Estimates, from a fitted model

Table. ML-estimated χ [eV].
LiPtS2: 4.45
potassium auride (KAu): 2.02
HBr0.9I0.1: 2.43
SrPtO3: 4.90
magnesium arsenide Mg2As: 3.12
Zn1.23Sn0.77N2: 4.19
Mg4Mo3N7H: 3.49
rubidium calcium iron fluoride RbCa3Fe3F16: 3.76
zinc tin nitride Zn0.4Sn1.6N2 (P6_3mc): 4.31
strontium iron copper sulfide SrFe3Cu9S13: 4.80
Li4H6PdS6: 3.30
zinc tin nitride Zn1.58Sn0.42N2: 4.10
SnH5CN2Cl3: 3.41
Cs4RbCu2Cl9: 4.30
Rb0.15Cs1.85SnCl6 (Fm-3m): 3.60
Rb3Tm3Ga2S9: 1.79